Properties predicted by machine learning for materials that may not exist

crystal & space group & system & theory & defect formation energy [eV] \\
\hline
CaNbO3 & Pm-3m & neutral Ca vacancy, Ca-rich & ML-r2SCAN & 1.18 \\